Estimates, from a fitted model

Columns: ML-estimated energy gap [eV]; ML-estimated Debye temperature [K]; ML-estimated thermal conductivity λ [W/(m K)]
CsPbI$_{1.7}$Br$_{1.3}$ = 2.09 110 0.248
Ba$_{0.4}$Sr$_{0.6}$Y$_{2}$NiO$_{5}$ = 2.52 409 2.59
Cu$_{3}$Bi$_{5.92}$Sb$_{0.08}$S$_{10}$I = 0.76 197 0.491
Al0.78In0.22N = 4.13 714 18.9
Mn0.85Zn0.15GeO2 = 2.57 373 2.09
Pr2ZrS5 = 1.68 306 1.46
Li4TiO4 = 5.04 691 3.98
K$_{2}$Al$_{2}$Te$_{3}$Se = 2.55 180 0.91
cubic Al$_{0.8}$Ga$_{0.2}$Sb (space group F$\bar{4}$3m, cubic) = 1.41 287 17.7
La$_{2}$CdH$_{2}$N$_{3}$Cl = 2.70 274 2.31
Gd$_{2}$CBr$_{2}$ = 0.46 209 2.82
Cu$_{2}$MnSnO$_{4}$ = 1.67 351 3.96
Cd$_{0.4}$V$_{0.0009}$Te$_{1.5991}$ = 0.69 160 0.57
Ge$_{0.88}$V$_{0.12}$O$_{2}$ = 3.47 490 6.7
Cs$_{3}$Ni$_{2}$IrS$_{6}$ = 0.85 168 1.23
HoLiTe$_{2}$ = 1.83 200 1.52